## Ir11La4 (P-3m1)
ML-DFT-r2SCAN results
shear modulus: 62 GPa

## (0001) ZrCaSb2 surface (R-3m)
ML-DFT-r2SCAN results
work function: 2.10 eV

## GaN(0001)/ErH2 interface
ML-DFT-r2SCAN results
interface energy: 0.79 J/m²

## cubic Li2Se(110)/rhombohedral NaHF2(11-20) stack
ML-r²SCAN+rVV10 with HSE06 band edges results
valence offset (film less substrate): 5.41 eV

## Ta2Mo3O14 (R-3m)
ML-r²SCAN+rVV10 results
bulk modulus: 48.0 GPa

## K2Pr2B4PtO11 (Cmce), O diffusion via vacancies, ion charge: -2, path: the easiest
ML-r²SCAN on a learned potential's paths results
migration barrier: 0.82 eV

## Li6Co3Si12Ni3O32 (P2_1)
ML-r²SCAN+U, with HSE06's ε∞ results
static dielectric constant: 6.45

## InAlAs2(001)/Ti2Cu3 interface
ML-r²SCAN with HSE06 band edges results
remark: this method failed a lab check
electron barrier: 0.45 eV

## a-SiTaMgTiOxNy (Si:Ta:Mg:Ti = 36:31:27:6, O:N = 77:23)
an ML model of a learned potential results
density: 4.73 g/cm³

## Sc12In2SnAs6Se10 (I-42d)
ML-r²SCAN+rVV10 results
mean electron effective mass: 0.52 m_e

## KTaO3/PbHfO3 heterojunction, coherently strained to (001)-oriented Y0.5Bi0.5LuO3
an ML model of a dielectric-dependent hybrid + spin-orbit coupling results
remark: this method failed a lab check
hole barrier from the first layer into the second: -0.68 eV

## (001) BaLi2SiS4 surface (I-42m), from the bulk band edges
ML-DFT-r2SCAN results
ionization energy: 5.35 eV

## double-layer TiSO
ML-r²SCAN+rVV10 results
remark: this method failed a lab check
work of separation: 0.321 J/m²

## antifluorite Ir2P(111) on tetragonal Ca3BN3(110)
ML-r²SCAN+rVV10 with HSE06 band edges results
remark: this method failed a lab check
electron barrier: 0.65 eV

## a-As28Si18Ga10Se44
ML-r²SCAN+D3 results
remark: a learned potential made the glass
estimated gap without tail states: 1.77 eV

## α-Ti3SiC2(0001) on rhombohedral Sr3P2O8(0001)
ML-r²SCAN+rVV10 with HSE06 band edges results
remark: this method failed a lab check
electron barrier: 1.92 eV

## amorphous Fe63B29Hf8
ML-DFT-r2SCAN results
remark: a learned potential made the glass
density: 8.25 g/cm³

## orthorhombic HfSi2(010) on rhombohedral Bi2Te3(0001)
ML-r²SCAN+rVV10 with HSE06 band edges results
remark: this method failed a lab check
electron barrier: -0.84 eV

## ordered In0.875Ga0.125P (F-43m), Ge in an interstitial position
an ML model of the study of a defect (r²SCAN+rVV10, against HSE06's band edges) results
remark: further charges may be stable
defect's formation energy in mid-gap, under the growth that favours it: 2.77 eV

## Ir2RuRe (Cmcm)
ML-DFT-r2SCAN results
bulk modulus: 367 GPa

## amorphous 89.5SiO2–6.1Al2O3–4.4Ta2O5 (mol%)
ML-DFT-r2SCAN results
remark: a learned potential made the glass
formation energy: -2.93 eV/atom

## a-HfO2 with a Pt3Zn overlayer, with 7 O/nm² at the interface
ML-DFT-r2SCAN results
remark: a learned potential made the glass; this method failed a lab check
effective work function: 5.96 eV

## PbBe2Rb2I8 (R-3m)
ML-DFT-HSE06 results
estimated band gap: 3.68 eV

## PaCrRa2O6 (I4/m)
ML-r²SCAN+U results
remark: without LO-TO splitting
highest zone-center phonon frequency: 726 cm-1

## a-Ge30Sb7Se63
an ML model of a learned potential results
density: 4.32 g/cm³

## In0.25Ga0.75As0.8125P0.1875/AlP0.6875As0.3125 heterojunction, coherently strained to (001)-oriented AlP0.8125Sb0.1875
ML-HSE06 + spin-orbit coupling results
remark: this method failed a lab check
hole barrier from the first layer into the second: 0.91 eV

## (0001) HfCa2N2 surface (R-3m)
ML-DFT-r2SCAN results
surface energy: 0.71 J/m2

## Se4N5S3 (P-1)
ML-r²SCAN+rVV10 results
mean electron effective mass: 2.62 m_e

## LaCaAsTe (F-43m)
ML-r²SCAN+rVV10 results
bulk modulus: 53 GPa

## Mo2TlRbO8 (P-3m1), Tl_Mo + Mo_Tl antisite pair, charge: 0
ML-DFT-r2SCAN results
energy to exchange two nearby atoms: 4.03 eV

## Lu3Zn3Fe2F21 (C2/c)
ML-r²SCAN+rVV10 results
hole mass: 11.7 m_e

## SiO2(110) (rutile structure) covered by Ag(111)
ML-r²SCAN+rVV10 with HSE06 band edges results
electron barrier: 2.97 eV